To the reader: each result here is what a machine-learned model estimates the named functional would give, not a calculation or measurement. Some random noise has been added.

For reference, the ML-predicted HSE06 pair dissociation energy (energy needed to split the neutral pair into isolated neutral defects) for Sb substituting for O with substitutional Na on the Al site as its nearest neighbour in θ-Al2O3 is 4.21 eV.
Method: ML-predicted HSE06; property: binding energy (drop in energy from two distant neutral defects to one neutral pair); structure: a defect pair in orthorhombic Si2N2O with Ti substituting for Si next to a single Si vacancy; value: about 2.9 eV.
Method: ML-predicted HSE06; property: neutral-pair binding energy (positive when the pair is more stable than its separate neutral parts); structure: Ni at an interstitial site in the first coordination shell of an extra Ag atom between lattice sites in SrTiO3; value: 0.5 eV.
If you need the binding energy for HfSiO4 containing one Ba atom in place of a host Si atom and a single Si vacancy as nearest neighbours (remark: all defects neutral), ML-predicted HSE06 gives about 0.7 eV.
Entry for one Zr atom in place of a host In atom in the first coordination shell of the Na interstitial in InGaZnO4 (P2/m): ML-predicted HSE06 pair binding strength (energy by which the neutral pair lies below its separate neutral constituents) = 0.4 eV.
With ML-predicted HSE06, the pairing energy (isolated neutral defects minus neutral pair, positive if bound) for an interstitial Ag atom immediately neighbouring one Li atom in an interstitial position in fluorite CaF2 is about 0.9 eV.
The table lists the ML-predicted HSE06 binding energy (drop in energy from two distant neutral defects to one neutral pair) for Te on the O sublattice as a nearest neighbour of an extra Sc atom between lattice sites in HfO2 (P21/c) as 0.6 eV.
System: a defect pair in tetragonal SrTiO3 with a vacancy left by a missing O atom next to one Ta atom in place of a host Ti atom; functional: ML-predicted HSE06; neutral binding energy (referenced to the two isolated neutral defects, positive if pairing is favoured): 0.0 eV.
For zinc-blende BAs with an extra Nb atom between lattice sites sitting right next to the Ag interstitial, the neutral-state binding energy at the ML-predicted HSE06 level of theory is 1.06 eV.
Property: neutral complex binding energy; system: a single Cr interstitial next to one Na atom in an interstitial position in monoclinic ZrO2; ML-predicted HSE06 value: about 0.7 eV.
Evaluating the pairwise binding energy for Pd occupying one W site adjacent to substitutional Re on the W site in monolayer WSe2 (remark: all defects neutral) with ML-predicted HSE06 gives about 1.0 eV.
With the ML-predicted HSE06 functional, the pair binding energy for the nearest-neighbour pair of one Pd atom in place of a host La atom and interstitial Pt in La2O3 (P-3m1) (remark: all defects neutral) works out to 2.2 eV.
The ML-predicted HSE06 data give the pairwise binding energy for a complex of one Ag atom in an interstitial position and an empty Ca lattice site at nearest-neighbour separation in CaF2 (remark: all defects neutral) as about 8.7 eV.
In this work, the defect binding energy (pair and separate parts all uncharged, positive means bound) for the In monovacancy directly beside Ta substituting for In in In2O3 (Ia-3) at the ML-predicted HSE06 level is 2.9 eV.
Turning to an interstitial H atom in the first coordination shell of F occupying one Te site in zinc-blende ZnTe, the ML-predicted HSE06 pair binding energy (neutral charge states, negative if unbound) amounts to 1.97 eV.
